Within ML-r2SCAN shifted to the HSE06 gap, orthorhombic CuSrF₄ [Ccce] is found to have a long-wavelength birefringence of 0.051.

trigonal Rh₂IrAg₃Ni₃F₁₈ [P-31c] was studied in ML-r2SCAN+U shifted to the HSE06 gap, where its long-wavelength birefringence equals 0.032.

Within ML-r2SCAN+rVV10 shifted to the HSE06 gap, rhombohedral BiCs₂RbCl₆ [R3] is found to have a long-wavelength birefringence of 0.0059.

InI2Br [P1] was studied in ML-r2SCAN+rVV10 shifted to the HSE06 gap, where its long-wavelength birefringence equals 0.093.

triclinic CoCr₂P₄O₁₄ [P-1] was studied in ML-r2SCAN+U shifted to the HSE06 gap, where its long-wavelength birefringence equals 0.035.

Within ML-r2SCAN shifted to the HSE06 gap, AgSiCl6 [Pc] is found to have a long-wavelength birefringence of 0.33.

Within ML-r2SCAN shifted to the HSE06 gap, NaSr2AsI2 [P-3m1] is found to have a long-wavelength birefringence of 0.0257.

triclinic C₆H₁₁N₂O₄As [P-1] was studied in ML-r2SCAN+rVV10 shifted to the HSE06 gap, where its long-wavelength birefringence equals 0.189.

Within ML-r2SCAN+U shifted to the HSE06 gap, MgTiTe(PO4)3 [R3c] is found to have a long-wavelength birefringence of 0.128.

Within ML-r2SCAN+rVV10 shifted to the HSE06 gap, triclinic C₁₅H₁₄O₄Se [P-1] is found to have a long-wavelength birefringence of 0.30.

Within ML-r2SCAN shifted to the HSE06 gap, monoclinic NdSr₂SbO₆ [P2₁/c] is found to have a long-wavelength birefringence of 0.0135.

Within ML-r2SCAN+U shifted to the HSE06 gap, MgMnO2 [P21/m] is found to have a long-wavelength birefringence of 0.0186.

trigonal CdMnCs₂Br₆ [P-3m1] was studied in ML-r2SCAN+rVV10 shifted to the HSE06 gap, where its long-wavelength birefringence equals 0.0175.

monoclinic NiNa₃Cl₅ [C2] was studied in ML-r2SCAN+U+rVV10 shifted to the HSE06 gap, where its long-wavelength birefringence equals 0.0153.

monoclinic Pb₃I₂O₆Cl₄ [C2/c] was studied in ML-r2SCAN shifted to the HSE06 gap, where its long-wavelength birefringence equals 0.097.

Within ML-r2SCAN shifted to the HSE06 gap, hexagonal CsGe₃NbO₉ [P-6c2] is found to have a long-wavelength birefringence of 0.032.